CdAlNb6 [Pm-3]
functional: ML-r2SCAN
total DOS at the Fermi energy calculated with SOC: 1.35 per eV per atom

PdS3Cr4 [Pmmm]
functional: ML-r2SCAN
formation enthalpy with spin-orbit coupling: -0.67 eV/atom

HfO2(110) [Pca21] contacted by Zn(0001) [P63/mmc], fit 2
functional: ML-r2SCAN+rVV10 with HSE06 band edges
remark: this method failed a lab check
p-SBH: 3.87 eV

ZnMgLa [P-62m]
functional: ML-r2SCAN
Fermi velocity v_F (rms): 3.10 ×10⁵ m/s

Fe2Sc2B2N [C2/m]
functional: ML-r2SCAN
elastic constant C12: 101 GPa

Y8Pt4Ca [I4/mmm]
functional: ML-r2SCAN
lowest free-carrier plasma energy: 1.84 eV

U2O2Fe5 [Cmmm]
functional: ML-r2SCAN+U
transport spin polarization: 1 %

NbTl2Te3 [P-1]
functional: ML-r2SCAN+rVV10 shifted to the HSE06 gap
birefringence Δn at 589 nm: 0.74